Machine-learning estimates, not calculations

wurtzite AlN [P63mc], nearest-neighbor pair of tungsten replacing an aluminum atom and rhenium replacing an aluminum atom by ML-estimated HSE06 => binding energy (positive if they attract) (Re_Al(0) + W_Al(0) → Re_Al–W_Al(0)) 0.94 eV
β-Ga2O3, O_i defect next to one Se atom in place of a host O atom by ML-HSE06 => pair binding energy for a Fermi level at the conduction band's bottom 0.43 eV
diamond-cubic Ge [Fd-3m], Sn in place of one Ge atom beside Li replacing a Ge atom by ML-predicted HSE06 => binding energy (positive if they attract) (Li_Ge(-1) + Sn_Ge(0) → Li_Ge–Sn_Ge(-1)) 0.45 eV
diamond cubic Si [Fd-3m], N at an interstitial site next to interstitial Cu by ML-estimated HSE06 => binding energy (positive if they attract) (Cu_i(+1) + N_i(+1) → Cu_i–N_i(+2)) 0.27 eV